compound  space group  system  functional  remark  formation energy with Fermi level in mid gap [eV]
ZnSe  P6_3mc, #186  F_{Se}, at the allowed chemical potentials that minimize its formation energy  ML-r2SCAN with HSE06 band edges  further charges may be stable  1.17